# Estimates from a network trained on simulations for known or invented materials (not first-principles results)

ML-r²SCAN predicts that Na2Mg2O3(100) surface (space group P41212, no. 92) has an E_vac − E_VBM of 3.86 eV. ML-r²SCAN predicts that Y4ZnCu (space group P4/mmm, no. 123) has a formation energy per atom of -0.17 eV per atom. ML-HSE06 + spin-orbit coupling gives a GaAs1−xPx (x = 0.0625)/Si1−xGex (x = 0.0625) heterostructure, coherently strained to (001)-oriented GaP0.9375Sb0.0625 (remark: this method failed a lab check) a valence band step from Si0.9375Ge0.0625 to GaAs0.9375P0.0625 of 0.35 eV. ML-r²SCAN gives CaAgNiIn (space group F-43m, no. 216) a bulk elastic modulus of 72 GPa.